formula	symmetry	case	theory	remark	result
Zn$_{0.625}$Mg$_{0.375}$O–Ga$_{0.75}$Al$_{0.25}$N heterointerface, coherently strained to (0001)-oriented Al$_{0.0625}$Ga$_{0.9375}$N	-	-	ML-HSE06 with spin–orbit coupling	this method failed a lab check	band offset VBM(Mg$_{0.375}$Zn$_{0.625}$O) − VBM(Al$_{0.25}$Ga$_{0.75}$N) -0.08 eV
orthorhombic Ge1 Mg2 O4	#74	Li-on-Mg substitution	ML-r²SCAN with HSE06 band edges	further charges may be stable	(0/−) defect level above the top of the valence band 1.67 eV
monoclinic Ba2 Hf1 Li2 Se5	#12	-	ML-r2SCAN meta-GGA	-	electronic dielectric permittivity ε$_{el}$ (r2SCAN meta-GGA) 6.31
film of Ag$_5$SbS$_4$(110) on CuInSe$_2$(103)	-	-	ML-r²SCAN+rVV10	this method failed a lab check	work of separation per unit area 0.69 J/m^2
NbPt$_2$/GaP(110) Schottky junction	-	-	ML-r2SCAN meta-GGA	-	interfacial energy 0.98 J/m^2
monoclinic Hg1 Ir4 La3 O14	#5	(010) surface	ML-r2SCAN meta-GGA	-	γ$_{surf}$ 1.24 J/m^2
cubic Ti1 W7	#229	(110) surface	ML-r2SCAN meta-GGA	-	vacuum work function 4.79 eV
Na2CoGeO4	Pc	-	ML-r²SCAN+U	-	estimated electronic band gap 2.53 eV